Surrogate-model predictions

We ran ML-estimated r2SCAN+rVV10 on B2 VTc(110)/cubic cobalt disilicide (110) and found that its work of separation is 4.7 J/m².

When rhombohedral KDyS₂(0001)/tetragonal Sr₄P₂O(110) is calculated with ML-estimated r2SCAN+rVV10, the work of separation is 0.8 J/m².

When hexagonal palladium silicide (0001)/trigonal hafnium diselenide (0001) is calculated with ML-estimated r2SCAN+rVV10 (remark: this method failed a lab check: work of separation), the work of separation is 1 J/m².

We ran ML-estimated r2SCAN+rVV10 on P63/mmc NiSb(10-10) on P63/mcm Hf5Si3(0001) and found that its work of separation is 2.8 J/m².

When calcium(001)/B-terminated hafnium diboride (0001) is calculated with ML-estimated r2SCAN+rVV10 (remark: this method has passed no lab check, and failed one on pairs that react), the work of separation is 3.6 J/m².

When palladium(001)/corundum-structured indium oxide (0001) is calculated with ML-estimated r2SCAN+rVV10 (remark: this method failed a lab check: a work of adhesion's change between two substrates), the work of separation is 1.6 J/m².

We ran ML-estimated r2SCAN+rVV10 on β-TeO₃(0001)/trigonal CaO₂H₂(0001) and found that its work of separation is 0.8 J/m².

When hexagonal Zr₅Si₃(101̄1)/rhombohedral RbTbS₂(101̄4) is calculated with ML-estimated r2SCAN+rVV10 (remark: this method failed a lab check: work of separation), the work of separation is 1.5 J/m².

We ran ML-estimated r2SCAN+rVV10 on orthorhombic Ru₄Si₃(001)/rhombohedral praseodymium aluminate (011̄2) (remark: this method failed a lab check: work of separation) and found that its work of separation is 1.7 J/m².

When P42/mnm CrO2(101) on Fm-3m LaMg3(110) is calculated with ML-estimated r2SCAN+rVV10, the work of separation is 3.8 J/m².

We ran ML-estimated r2SCAN+rVV10 on hexagonal tungsten diselenide (0001)/orthorhombic barium bromide (001) and found that its work of separation is 0.3 J/m².

When Fm-3m LaS(100) on Fm-3m InTe(100) is calculated with ML-estimated r2SCAN+rVV10, the work of separation is 1.2 J/m².